Machine-learning estimates, not calculations

Task: estimate the estimated HSE06 result for a C–Ta defect pair (C$_\text{O}$–Ta$_\text{Sn}$) in romarchite (SnO).
Answer: binding energy of the complex (Fermi energy at the conduction band edge, > 0 is attractive) 0.27 eV

Task: estimate the surrogate HSE06 result for As on O's site next to a vacancy of La in hexagonal La2O3 (space group P-3m1) (remark: shallow levels aren't counted).
Answer: transition level (0/2−) above E$_v$ 2.95 eV

Task: estimate the ML-HSE06 result for an Ag–Pd defect pair (Ag$_\text{Si}$–Pd$_\text{Si}$) in diamond cubic Si (space group Fd$\bar{3}$m, no. 227).
Answer: binding energy of the complex (neutral defects, > 0 is attractive) 1.58 eV

Q: What does ML-estimated HSE06 give for a complex of interstitial F and interstitial vanadium in 4H-SiC (space group P6$_3$mc, no. 186) (remark: shallow levels aren't counted)?
A: The donor level (+/0) above E$_v$ is 1.92 eV.